Approximate values from a learned model (not first-principles results).

With ML-r2SCAN+D3, we obtain for amorphous SiAsSbSe (atomic ratio Si:As:Sb:Se = 24:13:18:45) (remark: a learned potential made the glass) a predicted band gap excluding tail states of 1.61 eV.

Calculations on amorphous GeAsSbS (atomic ratio Ge:As:Sb:S = 29:6:13:52) with ML-hybrid DFT (HSE06) (remark: a learned potential made the glass) yield a predicted band gap excluding tail states of 2.17 eV.

With ML-hybrid DFT (HSE06), we obtain for amorphous GeS (atomic ratio Ge:S = 47:53) (remark: a learned potential made the glass) a predicted band gap excluding tail states of 2.22 eV.

Calculations on amorphous GaGeSe (atomic ratio Ga:Ge:Se = 21:29:50) with ML-hybrid DFT (HSE06) (remark: a learned potential made the glass) yield a predicted band gap excluding tail states of 2.03 eV.

With ML-DFT (r2SCAN), we obtain for amorphous Mg58As42 oxide (remark: a learned potential made the glass) a predicted electronic gap counting tail states of 3.53 eV.

With ML-hybrid DFT (HSE06), we obtain for amorphous Si–Sc–O–N (20.8 at.% Si, 16.3 at.% Sc, 56.6 at.% O and 6.3 at.% N) (remark: a learned potential made the glass) a predicted electronic gap counting tail states of 4.75 eV.

Calculations on amorphous GeSeS (atomic ratio Ge:Se:S = 22:70:8) with ML-hybrid DFT (HSE06) (remark: a learned potential made the glass) yield a predicted band gap excluding tail states of 2.45 eV.

With ML-r2SCAN+D3, we obtain for amorphous Ge25Se8S67 (remark: a learned potential made the glass) a predicted band gap excluding tail states of 2.37 eV.

Calculations on amorphous Sb28Si14Te58 with ML-hybrid DFT (HSE06) (remark: a learned potential made the glass) yield a predicted band gap excluding tail states of 1.47 eV.

With ML-r2SCAN+D3, we obtain for amorphous Sb22Ge22Si15Se41 (remark: a learned potential made the glass) a predicted band gap excluding tail states of 1.33 eV.

With ML-r2SCAN+D3, we obtain for amorphous GeSbSe (atomic ratio Ge:Sb:Se = 28:14:58) (remark: a learned potential made the glass) a predicted band gap excluding tail states of 1.57 eV.

With ML-r2SCAN+D3, we obtain for amorphous Ge22Si9Te62Se7 (remark: a learned potential made the glass) a predicted band gap excluding tail states of 1.03 eV.

With ML-hybrid DFT (HSE06), we obtain for amorphous SiAsTeSe (atomic ratio Si:As:Te:Se = 4:41:21:34) (remark: a learned potential made the glass) a predicted band gap excluding tail states of 1.83 eV.

With ML-r2SCAN+D3, we obtain for amorphous GeAsSe (atomic ratio Ge:As:Se = 33:10:57) (remark: a learned potential made the glass) a predicted band gap excluding tail states of 1.57 eV.

With ML-hybrid DFT (HSE06), we obtain for amorphous GeSbTeSe (atomic ratio Ge:Sb:Te:Se = 41:24:28:7) (remark: a learned potential made the glass) a predicted band gap excluding tail states of 1.25 eV.

Calculations on amorphous GeAsTe (atomic ratio Ge:As:Te = 17:30:53) with ML-hybrid DFT (HSE06) (remark: a learned potential made the glass) yield a predicted band gap excluding tail states of 1.36 eV.